Q: What does ML-GW (G₀W₀@r2SCAN) give for Ga₃N₁₆Pr₁₂Y in No. 62 (remark: 4f levels left out)?
A: The predicted band gap is 1.38 eV.

Task: estimate the ML-hybrid DFT (HSE06) result for K15Ca6Cu4Os5O30 in P-1.
Answer: predicted band gap 1.86 eV